Estimated by a model fitted to DFT

I4/mmm Pt2Si(101) on R-3c GaF3(01-12) by surrogate r²SCAN+rVV10 (remark: this method failed a lab check: work of separation) → work of separation 0.47 J/m²
cubic Laves phase MgCu2(111) covered by hexagonal Zr5Al3C(0001) by surrogate r²SCAN+rVV10 → work of separation 3.45 J/m²
rhombohedral Sr2NI(11-20) covered by 3C-Ag(100) by surrogate r²SCAN+rVV10 (remark: this method failed a lab check: work of separation) → work of separation 0.85 J/m²
Fm-3m KH(110) on Pm-3m BaSnO3(110) by surrogate r²SCAN+rVV10 → work of separation 1.1 J/m²
C-type Lu2Si2O7(010) covered by body-centered cubic Ta(110) by surrogate r²SCAN+rVV10 (remark: this method failed a lab check: work of separation) → work of separation 1.51 J/m²
film of K(110) on tugarinovite-type WO2(100) by surrogate r²SCAN+rVV10 (remark: this method has passed no lab check, and failed one on pairs that react) → work of separation 0.83 J/m²
orthorhombic OsP2(001) covered by orthorhombic CaAg(001) by surrogate r²SCAN+rVV10 (remark: this method failed a lab check: work of separation) → work of separation 2.39 J/m²
CsCl-type TiRe(100) covered by orthorhombic V3B4(001) by surrogate r²SCAN+rVV10 → work of separation 8.85 J/m²
cubic LaZn(111) covered by CsCl-type PrMg(100) by surrogate r²SCAN+rVV10 → work of separation 1.93 J/m²
defect chalcopyrite ZnAl2Se4(100) covered by cubic AlP(100) by surrogate r²SCAN+rVV10 → work of separation 1.72 J/m²
Pnma Ni2Ge(100) on Cmcm NbB(010) by surrogate r²SCAN+rVV10 → work of separation 4.15 J/m²
rutile-type IrO2(110) covered by CsCl-type TiRe(110) by surrogate r²SCAN+rVV10 → work of separation 4.94 J/m²